{"compound": "Sc4SeS5", "space_group": "C2/m", "system": "substitutional F impurity at the Se site", "method": "ML-HSE06 hybrid DFT", "remark": "further charges may be stable", "transition level above valence band (+1/0) [eV]": 0.92}
{"compound": "C7H6ClNO5", "space_group": "P21", "system": "substitutional Ca impurity at the H site", "method": "ML-HSE06 hybrid DFT", "remark": "further charges may be stable", "transition level above valence band (+1/0) [eV]": 2.20}
{"compound": "BiCa3N", "space_group": "Pm-3m", "system": "substitutional Nd impurity at the Ca site", "method": "ML-r²SCAN with HSE06 band edges", "remark": "further charges may be stable; 4f levels left out", "transition level above valence band (+1/0) [eV]": 1.02}
{"compound": "ZrNiSn (zirconium nickel tin)", "space_group": "F-43m", "system": "substitutional Sb impurity at the Sn site", "method": "ML-r²SCAN with HSE06 band edges", "remark": "further charges may be stable", "transition level above valence band (+1/0) [eV]": 0.54}
{"compound": "Ca4Sb2O", "space_group": "I4/mmm", "system": "substitutional F impurity at the O site", "method": "ML-DD-RSH-CAM", "remark": "further charges may be stable", "transition level above valence band (+1/0) [eV]": 1.74}
{"compound": "Li3TaO4 (lithium orthotantalate)", "space_group": "Pmn21", "system": "O vacancy defect", "method": "ML-DD-RSH-CAM", "remark": "further charges may be stable", "transition level above valence band (+1/0) [eV]": 5.19}
{"compound": "SrMg2P2", "space_group": "P-3m1", "system": "interstitial Mg", "method": "ML-r²SCAN+rVV10 with HSE06 band edges", "remark": "further charges may be stable", "transition level above valence band (+1/0) [eV]": 2.04}
{"compound": "Nb2EuO6", "space_group": "Pnma", "system": "O vacancy defect", "method": "ML-DD-RSH-CAM", "remark": "further charges may be stable", "transition level above valence band (+1/0) [eV]": 1.74}
{"compound": "Al2Mg3Si3O12", "space_group": "Ia-3d", "system": "Al on the Si site", "method": "ML-DD-RSH-CAM", "remark": "further charges may be stable", "transition level above valence band (+1/0) [eV]": 1.48}
{"compound": "MgCd3S4", "space_group": "P-43m", "system": "S self-interstitial", "method": "ML-HSE06 hybrid DFT", "remark": "further charges may be stable", "transition level above valence band (+1/0) [eV]": 0.60}
{"compound": "SnHfSe3", "space_group": "Pnma", "system": "Se vacancy defect", "method": "ML-HSE06 hybrid DFT", "remark": "further charges may be stable", "transition level above valence band (+1/0) [eV]": 0.75}
{"compound": "Sr2BiScO6", "space_group": "P21/c", "system": "Dy on Sc's site", "method": "ML-r²SCAN with HSE06 band edges", "remark": "further charges may be stable; 4f levels left out", "transition level above valence band (+1/0) [eV]": 0.63}
{"compound": "NiZn3MgO5", "space_group": "C2/m", "system": "substitutional vanadium impurity at the Mg site", "method": "ML-DD-RSH-CAM", "remark": "further charges may be stable", "transition level above valence band (+1/0) [eV]": 3.56}
{"compound": "Pb2BO3I", "space_group": "P321", "system": "I vacancy defect", "method": "ML-DD-RSH-CAM", "remark": "further charges may be stable", "transition level above valence band (+1/0) [eV]": 3.89}
{"compound": "Ti12GeW2O32", "space_group": "Fmmm", "system": "Ti vacancy defect", "method": "ML-HSE06 hybrid DFT", "remark": "further charges may be stable", "transition level above valence band (+1/0) [eV]": 0.87}
{"compound": "Gd2Ca3F12", "space_group": "Pnnm", "system": "substitutional Sc impurity at the Gd site", "method": "ML-HSE06 hybrid DFT", "remark": "further charges may be stable", "transition level above valence band (+1/0) [eV]": 1.68}
{"compound": "Cd2SeS", "space_group": "P-1", "system": "substitutional Sn impurity at the Cd site", "method": "ML-HSE06 hybrid DFT", "remark": "further charges may be stable", "transition level above valence band (+1/0) [eV]": 1.43}
{"compound": "CuBSe2", "space_group": "Pna21", "system": "Mg on Cu's site", "method": "ML-DD-RSH-CAM", "remark": "further charges may be stable", "transition level above valence band (+1/0) [eV]": 2.60}
{"compound": "C6H4CdN6O8Pb2", "space_group": "C2/c", "system": "O vacancy defect", "method": "ML-DD-RSH-CAM", "remark": "further charges may be stable", "transition level above valence band (+1/0) [eV]": 3.03}
{"compound": "GeSeO3", "space_group": "P21/m", "system": "substitutional F impurity at the O site", "method": "ML-DD-RSH-CAM", "remark": "further charges may be stable", "transition level above valence band (+1/0) [eV]": 3.29}
{"compound": "ScPmSiO5", "space_group": "C2/c", "system": "substitutional F impurity at the O site", "method": "ML-r²SCAN+rVV10 with HSE06 band edges", "remark": "further charges may be stable; 4f levels left out", "transition level above valence band (+1/0) [eV]": 5.51}
{"compound": "Zn4V2O9", "space_group": "P21", "system": "Mo on V's site", "method": "ML-HSE06 hybrid DFT", "remark": "further charges may be stable", "transition level above valence band (+1/0) [eV]": 3.16}
{"compound": "Zn3Mg3Te2O12", "space_group": "Ia-3d", "system": "Te on the Zn site", "method": "ML-HSE06 hybrid DFT", "remark": "further charges may be stable", "transition level above valence band (+1/0) [eV]": 3.45}
{"compound": "InP", "space_group": "F-43m", "system": "Se on P's site", "method": "ML-HSE06 hybrid DFT", "remark": "further charges may be stable", "transition level above valence band (+1/0) [eV]": 1.43}
{"compound": "Au2Se4O11", "space_group": "C2/c", "system": "substitutional Ba impurity at the Au site", "method": "ML-r²SCAN with HSE06 band edges", "remark": "further charges may be stable", "transition level above valence band (+1/0) [eV]": 0.78}
{"compound": "CsRb2BO3", "space_group": "Pmmn", "system": "interstitial O", "method": "ML-r²SCAN with HSE06 band edges", "remark": "further charges may be stable", "transition level above valence band (+1/0) [eV]": 0.27}
{"compound": "CdCuAgSiSe4", "space_group": "I-4", "system": "substitutional Mg impurity at the Cu site", "method": "ML-HSE06 hybrid DFT", "remark": "further charges may be stable", "transition level above valence band (+1/0) [eV]": 1.34}
{"compound": "ZnInGaO4 (indium gallium zinc oxide)", "space_group": "R3m", "system": "substitutional F impurity at the O site", "method": "ML-r²SCAN with HSE06 band edges", "remark": "further charges may be stable", "transition level above valence band (+1/0) [eV]": 3.02}
{"compound": "GaSb", "space_group": "P63mc", "system": "Sb vacancy", "method": "ML-DD-RSH-CAM", "remark": "further charges may be stable", "transition level above valence band (+1/0) [eV]": 0.32}
{"compound": "LiGeBO4", "space_group": "I-4", "system": "B vacancy", "method": "ML-HSE06 hybrid DFT", "remark": "further charges may be stable", "transition level above valence band (+1/0) [eV]": 2.45}
{"compound": "MgZn3Se4", "space_group": "I-42m", "system": "Rh on Zn's site", "method": "ML-HSE06 hybrid DFT", "remark": "further charges may be stable", "transition level above valence band (+1/0) [eV]": 0.57}